Within ML-r2SCAN+U, hexagonal KGe2Mo3O9 (space group P63/mmc) is found to have a max. atomic-sphere spin moment ms of 1.7 μ_B.
monoclinic Al2Cu2O5 (space group C2/m) was studied in ML-r2SCAN+U, where its max. atomic-sphere spin moment ms equals 0.7 μ_B.
Within ML-DFT (r2SCAN), tetragonal V2Pt3 (space group P4/nmm) is found to have a max. atomic-sphere spin moment ms of 1.0 μ_B.
rhombohedral K2MnSn3O8 (space group R3m) was studied in ML-r2SCAN+U, where its max. atomic-sphere spin moment ms equals 4.2 μ_B.
Within ML-r2SCAN+U, SrMnO2 (space group Fd-3m) is found to have a max. atomic-sphere spin moment ms of 4.2 μ_B.
tetragonal W4MnGe (space group P4/mcc) was studied in ML-DFT (r2SCAN), where its max. atomic-sphere spin moment ms equals 2.3 μ_B.
Within ML-DFT (r2SCAN), cubic Mn2RhGe (space group F-43m) is found to have a max. atomic-sphere spin moment ms of 3.7 μ_B.
Within ML-DFT (r2SCAN), trigonal VZrAg4 (space group P-3m1) is found to have a max. atomic-sphere spin moment ms of 2.1 μ_B.
hexagonal CeAuGa (space group P63/mmc) was studied in ML-DFT (r2SCAN), where its max. atomic-sphere spin moment ms equals 1.0 μ_B.
Within ML-DFT (r2SCAN), PuPd5Nb2 (space group I4/mmm) is found to have a max. atomic-sphere spin moment ms of 4.7 μ_B.
Rb2Cr2OSe2F2 (space group I4/mmm) was studied in ML-DFT (r2SCAN), where its max. atomic-sphere spin moment ms equals 2.7 μ_B.
orthorhombic CsCo2V2O7Cl (space group Pma2) was studied in ML-r2SCAN+U, where its max. atomic-sphere spin moment ms equals 2.5 μ_B.
orthorhombic Mn3RuN3 (space group Cmcm) was studied in ML-DFT (r2SCAN), where its max. atomic-sphere spin moment ms equals 3.3 μ_B.
orthorhombic Mg3CuTe4 (space group Cmmm) was studied in ML-r2SCAN+U, where its max. atomic-sphere spin moment ms equals 0.5 μ_B.
orthorhombic MnRu6Ga5 (space group Cmmm) was studied in ML-DFT (r2SCAN), where its max. atomic-sphere spin moment ms equals 3.2 μ_B.
Within ML-DFT (r2SCAN), orthorhombic Sc6Cu2SiRh2 (space group Immm) is found to have a max. atomic-sphere spin moment ms of 0.2 μ_B.